Machine-learning estimates, not calculations

estimated r2SCAN+rVV10 predicts that P4/nmm BaZrN2(001) on Fm-3m NaI(100) has a W_sep of 0.33 J m-2. estimated r2SCAN+rVV10 gives hexagonal PtSn (10-11)/orthorhombic TaNi3 (010) a W_sep of 3.87 J m-2. estimated r2SCAN+rVV10 gives Sc (0001) deposited on O-terminated PtCoO2 (0001) (remark: this method has passed no lab check, and failed one on pairs that react) a W_sep of 6.41 J m-2. estimated r2SCAN+rVV10 gives trigonal Ti2O (10-10)/tetragonal K2MgH4 (001) (remark: this method failed a lab check: work of separation) a W_sep of 0.75 J m-2. estimated r2SCAN+rVV10 gives tetragonal NdOBr (001)/cubic BaZrO3 (110) a W_sep of 0.47 J m-2. estimated r2SCAN+rVV10 gives rhombohedral PdCoO2 (01-12)/tetragonal Zr3Te (101) a W_sep of 3.65 J m-2. estimated r2SCAN+rVV10 predicts that TaN (10-10) [P-6m2]/hexagonal CaAgAs (10-10) (remark: this method failed a lab check: work of separation) has a W_sep of 1.07 J m-2. estimated r2SCAN+rVV10 predicts that rhombohedral Al2O3 (0001)/rhombohedral Bi2Te2S (0001) has a W_sep of 0.37 J m-2. estimated r2SCAN+rVV10 gives tetragonal CdZnTe2 (100) [zincblende (110)]/cubic La2Zr2O7 (110) a W_sep of 0.42 J m-2. estimated r2SCAN+rVV10 predicts that cubic NdCd (110)/cubic BaZrO3 (110) (remark: this method failed a lab check: work of separation) has a W_sep of 1.29 J m-2. estimated r2SCAN+rVV10 predicts that hexagonal WC (11-20)/trigonal Ba5Nb4O15 (0001) (remark: this method failed a lab check: work of separation) has a W_sep of 1.97 J m-2. estimated r2SCAN+rVV10 gives Ni(001) on Mo-ended SrMoO3(001) (cubic perovskite structure) (remark: this method has passed no lab check, and failed one on pairs that react) a W_sep of 2.75 J m-2. estimated r2SCAN+rVV10 gives P6/mmm ThIr5(0001) on P312 SrGeTeO6(11-20) (remark: this method failed a lab check: work of separation) a W_sep of 2.88 J m-2. estimated r2SCAN+rVV10 predicts that I4/m Ti5Se4(110) on C2/m TaAs2(20-1) has a W_sep of 1.68 J m-2. estimated r2SCAN+rVV10 predicts that R-3m Y2C(10-14) on R-3c GaF3(10-14) (remark: this method failed a lab check: work of separation) has a W_sep of 3.36 J m-2. estimated r2SCAN+rVV10 gives cubic TiRu (100)/cubic LiZn (100) a W_sep of 3.82 J m-2. estimated r2SCAN+rVV10 gives Pnma FeB(110) on P63cm GdInO3(10-10) (remark: this method failed a lab check: work of separation) a W_sep of 1.73 J m-2. estimated r2SCAN+rVV10 gives tetragonal Nb5Se4 (100)/rhombohedral Mo3Te4 (01-12) a W_sep of 1.09 J m-2. estimated r2SCAN+rVV10 predicts that cubic NbRh3 (100)/cubic SrZrO3 (100) (remark: this method failed a lab check: work of separation) has a W_sep of 1.93 J m-2. estimated r2SCAN+rVV10 gives Fm-3m Pd(100) on Fd-3m Ge(110) (remark: this method failed a lab check: work of separation) a W_sep of 3.9 J m-2. estimated r2SCAN+rVV10 gives P63/mmc Tc(10-10) on I4/mmm TiH2(101) a W_sep of 3.64 J m-2. estimated r2SCAN+rVV10 predicts that R-3c Ba3W2O9(01-12) on Cc Cu2GeS3(010) has a W_sep of 0.68 J m-2. estimated r2SCAN+rVV10 gives Pm-3m YMg(110) on F-43m BAs(110) (remark: this method failed a lab check: work of separation) a W_sep of 2.49 J m-2. estimated r2SCAN+rVV10 gives Ce (001) deposited on MoB2 (10−14) (remark: this method has passed no lab check, and failed one on pairs that react) a W_sep of 3.44 J m-2. estimated r2SCAN+rVV10 predicts that cubic TiRe (111)/cubic ZnS (110) (remark: this method failed a lab check: work of separation) has a W_sep of 2.25 J m-2. estimated r2SCAN+rVV10 predicts that Fm-3m La(111) on Pm-3m TiRu(100) has a W_sep of 4.12 J m-2. estimated r2SCAN+rVV10 gives Pb (111) deposited on MgCO3 (10−14) (remark: this method failed a lab check: a work of adhesion's change between two substrates) a W_sep of 0.33 J m-2. estimated r2SCAN+rVV10 gives tetragonal Nb3Si2 (110)/cubic PrPt2 (111) a W_sep of 3.77 J m-2. estimated r2SCAN+rVV10 gives cubic VN (100)/monoclinic AlNbO4 (001) (remark: this method failed a lab check: work of separation) a W_sep of 0.96 J m-2. estimated r2SCAN+rVV10 gives rhombohedral Sr2NI (0001)/cubic CaF2 (111) a W_sep of 0.15 J m-2. estimated r2SCAN+rVV10 predicts that Al (111) deposited on Sc2O3 (110) (remark: this method failed a lab check: a work of adhesion's change between two substrates) has a W_sep of 1.18 J m-2. estimated r2SCAN+rVV10 predicts that cubic SmRh (110)/cubic Al (111) has a W_sep of 2.8 J m-2.